A fitted model's guesses (not calculations):

Y₃RhZn₃ in Imm2 was studied in ML-r²SCAN, where its longitudinal sound speed equals 4.1 km/s. Within ML-r²SCAN+U, CaFeGa₄O₈ in Cm is found to have a longitudinal sound speed of 6.5 km/s. Within ML-r²SCAN+rVV10, HoBiTe₃ in R3m is found to have a longitudinal sound speed of 2.7 km/s. Within ML-r²SCAN, BaSrGa₂In₄ in Amm2 is found to have a longitudinal sound speed of 3.4 km/s. Within ML-r²SCAN+rVV10, La₂AgGaN in P2₁/m is found to have a longitudinal sound speed of 3.8 km/s. Sr₃ScNi₈ in R3m was studied in ML-r²SCAN, where its longitudinal sound speed equals 4.5 km/s. Sc2Cu11BiS12 in I-42m was studied in ML-r²SCAN, where its longitudinal sound speed equals 4.8 km/s. BaHfAlSiSe6 in P-1 was studied in ML-r²SCAN+rVV10, where its longitudinal sound speed equals 3.1 km/s. Within ML-r²SCAN, La₂YCu₆ in P6/mmm is found to have a longitudinal sound speed of 3.8 km/s. Ba₃Zr₂O₇ in I4/mmm was studied in ML-r²SCAN, where its longitudinal sound speed equals 6.1 km/s. Ba2Y5MgAsN5 in P-31m was studied in ML-r²SCAN, where its longitudinal sound speed equals 5.3 km/s. PdPtZn in P6₃/mmc was studied in ML-r²SCAN, where its longitudinal sound speed equals 4.3 km/s. Ca₂IrPt₃In₄ in P4̄m2 was studied in ML-r²SCAN, where its longitudinal sound speed equals 3.5 km/s. CuVMo2B4 in Amm2 was studied in ML-r²SCAN, where its longitudinal sound speed equals 8.4 km/s. Nd₄AuTeS₂ in P2/m was studied in ML-r²SCAN+rVV10, where its longitudinal sound speed equals 4.0 km/s. CaNdCo₂Ge₄ in Amm2 was studied in ML-r²SCAN, where its longitudinal sound speed equals 4.8 km/s. Within ML-r²SCAN, Fe8Zn in I4/mmm is found to have a longitudinal sound speed of 5.5 km/s. Mg₃TcIr₂Al₃ in P6̄2m was studied in ML-r²SCAN, where its longitudinal sound speed equals 5.4 km/s. WNCl3 in P-1 was studied in ML-r²SCAN+rVV10, where its longitudinal sound speed equals 2.5 km/s. Ba₃In₄Pb in Cmcm was studied in ML-r²SCAN, where its longitudinal sound speed equals 3.0 km/s. TiIrMg₂ in Cmcm was studied in ML-r²SCAN, where its longitudinal sound speed equals 4.9 km/s. Within ML-r²SCAN, Rh2Ta9S6 in P-62m is found to have a longitudinal sound speed of 4.4 km/s. Within ML-r²SCAN, Ba₃CaSi₂O₈ in P3 is found to have a longitudinal sound speed of 5.5 km/s. CoIrPt6 in Amm2 was studied in ML-r²SCAN, where its longitudinal sound speed equals 4.4 km/s. Sc₇NF₁₂ in R3̄ was studied in ML-r²SCAN, where its longitudinal sound speed equals 5.9 km/s. Within ML-r²SCAN, Zr₂TeO₆ in P4₂/mnm is found to have a longitudinal sound speed of 6.9 km/s. Sr8P3Ru2N14 in P-1 was studied in ML-r²SCAN, where its longitudinal sound speed equals 5.7 km/s. BaSnGe3O9 in P-6c2 was studied in ML-r²SCAN, where its longitudinal sound speed equals 5.7 km/s. Within ML-r²SCAN, Y₄PdPt₂ in R3̄m is found to have a longitudinal sound speed of 3.9 km/s. Within ML-r²SCAN+rVV10, Ca₂LaGeN in P4/mmm is found to have a longitudinal sound speed of 5.7 km/s. ScIr6Al5 in Ibam was studied in ML-r²SCAN, where its longitudinal sound speed equals 5.5 km/s. Within ML-r²SCAN, CaY₄Sc₄Ge₁₀ in P2₁ is found to have a longitudinal sound speed of 5.3 km/s.